Formula	Theory	Remark	Interface separation energy [J/m²]
orthorhombic ScGe2(010) deposited on SiO2(101) [I-42d]	ML-r²SCAN+rVV10	this method failed a lab check	2.22
cubic MgSe2(100) deposited on trigonal BaMg2Bi2(0001)	ML-r²SCAN+rVV10	this method failed a lab check	0.72